Q: What does ML-DFT-r2SCAN give for a-Si0.51Al0.4Sc0.09O1.76 (remark: a learned potential made the glass)?
A: The formation energy E_f is -3.05 eV atom⁻¹.

Q: What does ML-r²SCAN+rVV10 give for C24H35Cl2NO5 (P1)?
A: The conduction-band effective mass is 12.2 m_0.

Q: What does ML-DFT-r2SCAN give for RhPdSn (P63/mmc)?
A: The estimated band gap is 0.00 eV.

Task: estimate the ML-DFT-r2SCAN result for amorphous silicon aluminum yttrium oxynitride (Si0.49Al0.38Y0.13O0.946N0.532) (remark: a learned potential made the glass).
Answer: estimated Eg (with band tails) 3.46 eV

Task: estimate the ML-r²SCAN with HSE06's shift result for a-Te0.57Ge0.24S0.19 (remark: a learned potential made the glass; this method failed a lab check).
Answer: estimated Tauc optical gap 0.74 eV

Q: What does ML-DFT-HSE06 give for K2GeO3 (P21/c)?
A: The high-frequency dielectric constant is 2.51.

Task: estimate the ML-DFT-r2SCAN result for tetragonal TaScSi2O8 (No. 119).
Answer: total (electronic + ionic) dielectric constant 13.4

Task: estimate the ML-r²SCAN+rVV10 with HSE06 band edges result for CoAl(110) on NaTaO3(010) (orthorhombic perovskite structure).
Answer: barrier height ΦBn 0.42 eV

Q: What does ML-DFT-r2SCAN give for monoclinic GaAsTe (No. 4)?
A: The high-frequency dielectric constant ε∞ (r2SCAN) is 10.1.

Task: estimate the ML-r²SCAN+rVV10 with HSE06 band edges result for rhombohedral RbDyS2(10-14)/silica(110) (I-42d) (remark: 4f levels left out).
Answer: VBO (RbDyS2 relative to SiO2) 3.45 eV

Task: estimate the ML-HSE06+SOC result for the junction between In0.3125Ga0.6875As0.75Sb0.25 and In0.125Ga0.875Sb, pseudomorphic on InAs(001) (remark: this method failed a lab check).
Answer: CBO (In0.125Ga0.875Sb relative to In0.3125Ga0.6875As0.75Sb0.25) 0.64 eV

Task: estimate the ML-r²SCAN+rVV10 with HSE06 band edges result for a tantalum nitride (10-10) (P-62m)/orthorhombic CaNb2O4(010) stack (remark: this method failed a lab check).
Answer: barrier height ΦBn 1.82 eV

Task: estimate the ML-r²SCAN+rVV10 result for YZnSbTe (P-3m1).
Answer: estimated band gap 0.00 eV

Q: What does ML-DFT-r2SCAN give for Pb in the Pt matrix (T = 850 K)?
A: The grain boundary segregation free energy is -0.54 eV.

Q: What does ML-r²SCAN+rVV10 give for trigonal Ag3In4Cd4LiTe3Se9 (No. 147)?
A: The mh* is 0.87 m_0.

Task: estimate the ML-DFT-r2SCAN result for Bi2CSe (R3m).
Answer: estimated band gap 0.04 eV

Q: What does ML-DFT-HSE06 give for the (113) face of triclinic InScBa3Sb4 (No. 2) (from the bulk band edges)?
A: The VBM depth below vacuum is 3.79 eV.

Q: What does ML-DFT-r2SCAN give for NiAs on InAlAs2(001)?
A: The specific interfacial energy is 0.92 J/m^2.

Q: What does ML-r²SCAN+rVV10 with HSE06 band edges give for an orthorhombic nickel monosilicide (011)/cubic strontium zirconate (100) stack (remark: this method failed a lab check)?
A: The barrier height ΦBn is 1.20 eV.

Q: What does ML-r²SCAN with HSE06 band edges give for a fluorine dopant on an oxygen site (F_O) in orthorhombic V2MgO6 (No. 60) (remark: further charges may be stable)?
A: The trap level Et − Ev (+/0) is 2.49 eV.

Task: estimate the ML-PBEsol+U result for BaGeRuO5 (C2/c) (remark: without LO-TO splitting).
Answer: top zone-centre optical mode 802 cm-1

Task: estimate the ML-HSE06+D3 result for orthorhombic SnAg2Te2S (No. 36).
Answer: estimated band gap 0.64 eV

Q: What does ML-DFT-HSE06 give for Eu on Sb's site in Sb2S3 (C2/m) (remark: further charges may be stable)?
A: The acceptor ionization energy (0/-) is 0.57 eV.

Q: What does ML-r²SCAN+rVV10 give for P42/mnm MgF2(100) on Fm-3m YSe(100) (remark: this method failed a lab check)?
A: The work of separation W_sep is 0.73 J/m^2.